Machine-learning estimates, not calculations

[surrogate r²SCAN+rVV10] rhombohedral Y2C(10-14)/HfO2(010) [Pbca] stack (remark: this method failed a lab check: work of separation): work of interfacial separation = 2.82 J/m²
[surrogate r²SCAN+rVV10] tetragonal Cu2ZnSiTe4(110)/tetragonal AlInAs2(100) [zincblende (110)] stack: work of interfacial separation = 0.82 J/m²
[surrogate r²SCAN+rVV10] P63/mmc Lu(0001) on Fm-3m MgO(100) (remark: this method failed a lab check: work of separation): work of interfacial separation = 1.12 J/m²
[surrogate r²SCAN+rVV10] Pbcn Rh2S3(010) on R-3m Sr2NBr(10-14): work of interfacial separation = 1.39 J/m²
[surrogate r²SCAN+rVV10] Ce(001)/CaCO3(10−14) interface (remark: this method failed a lab check: a work of adhesion's change between two substrates): work of separation (WoS) = 0.81 J/m²
[surrogate r²SCAN+rVV10] P63/mmc Co(10-11) on P4/mmm PdHg(101): work of interfacial separation = 2.71 J/m²
[surrogate r²SCAN+rVV10] hexagonal PdTe(10-10)/α-Ti2Se(010) stack: work of interfacial separation = 2.2 J/m²
[surrogate r²SCAN+rVV10] cubic Pd3Sn(111)/cubic SrMg(111) stack: work of interfacial separation = 2.37 J/m²
[surrogate r²SCAN+rVV10] CsCl-type TiTc(110)/hexagonal Pm(0001) stack: work of interfacial separation = 3.21 J/m²
[surrogate r²SCAN+rVV10] Pb(001)/ZrSiO4(101) interface (remark: this method failed a lab check: a work of adhesion's change between two substrates): work of separation (WoS) = 0.76 J/m²
[surrogate r²SCAN+rVV10] tetragonal Nb5Si3(110)/cubic Ir3Ge7(110) stack: work of interfacial separation = 3.6 J/m²
[surrogate r²SCAN+rVV10] cubic Si(111)/trigonal MgBe2N2(0001) stack: work of interfacial separation = 0.89 J/m²
[surrogate r²SCAN+rVV10] cubic LaNi2(110)/monoclinic SrAl4O7(001) stack (remark: this method failed a lab check: work of separation): work of interfacial separation = 1.8 J/m²
[surrogate r²SCAN+rVV10] tetragonal Si3Ge(110) [diamond structure (100)]/tetragonal SrMoO4(001) stack: work of interfacial separation = 1.38 J/m²
[surrogate r²SCAN+rVV10] P6/mmm YB2(10-11) on P63/mmc Hf(10-11): work of interfacial separation = 3.13 J/m²
[surrogate r²SCAN+rVV10] Pna21 CdP2(110) on P63mc GaN(11-20): work of interfacial separation = 0.91 J/m²
[surrogate r²SCAN+rVV10] fcc Cu(100)/cubic GaP(110) stack (remark: this method failed a lab check: work of separation): work of interfacial separation = 1.82 J/m²
[surrogate r²SCAN+rVV10] cubic BAs(111)B/trigonal ZrSe2(0001) stack: work of interfacial separation = 0.83 J/m²
[surrogate r²SCAN+rVV10] Pm-3m ScRh3(111) on Fd-3m LuIr2(111): work of interfacial separation = 4.48 J/m²
[surrogate r²SCAN+rVV10] rhombohedral Bi2Te2Se(0001)/trigonal CaCd2As2(0001) stack: work of interfacial separation = 0.5 J/m²
[surrogate r²SCAN+rVV10] MgCu2-type HfMo2(100)/tetragonal Hf3Te2(001) stack: work of interfacial separation = 1.96 J/m²
[surrogate r²SCAN+rVV10] monoclinic NbAs2(10-1)/orthorhombic ScGe(111) stack: work of interfacial separation = 1.72 J/m²
[surrogate r²SCAN+rVV10] P213 CoSi(100) on F-43m AlSb(100) (remark: this method failed a lab check: work of separation): work of interfacial separation = 1.96 J/m²
[surrogate r²SCAN+rVV10] face-centered cubic Al(110)/pyrite-type PdAs2(100) stack: work of interfacial separation = 1.69 J/m²
[surrogate r²SCAN+rVV10] trigonal Sb2Te(0001)/B1 NdTe(100) stack: work of interfacial separation = 0.72 J/m²
[surrogate r²SCAN+rVV10] trigonal Ta2C(0001)/cubic HfB12(111) stack: work of interfacial separation = 8.1 J/m²
[surrogate r²SCAN+rVV10] tetragonal BaSe3(100)/NaCl-type LiI(110) stack: work of interfacial separation = 0.36 J/m²
[surrogate r²SCAN+rVV10] face-centered cubic Al(111)/α-SeO2(100) stack (remark: this method failed a lab check: work of separation): work of interfacial separation = 2.03 J/m²
[surrogate r²SCAN+rVV10] Sc(0001)/TaN-terminated Ta2N(10−11) interface (remark: this method has passed no lab check, and failed one on pairs that react): work of separation (WoS) = 3.48 J/m²
[surrogate r²SCAN+rVV10] trigonal SrMg2N2(10-11)/tetragonal AgInSe2(110) stack: work of interfacial separation = 0.74 J/m²
[surrogate r²SCAN+rVV10] tetragonal BaS3(001)/rhombohedral KHoS2(0001) stack: work of interfacial separation = 0.31 J/m²
[surrogate r²SCAN+rVV10] L-Mg2NF(001)/tetragonal FeF2(001) stack: work of interfacial separation = 1.32 J/m²